Co (0001) on an anti-CdI2-type Ta2C (0001) substrate by ML-r²SCAN+rVV10 (remark: this method failed a lab check) => separation work 5.37 J/m2